Properties predicted by machine learning for real and hypothetical materials

According to ML-DFT (r2SCAN), Al3YAs2 (space group Pmmn) has a volume of 20.5 Å³/atom.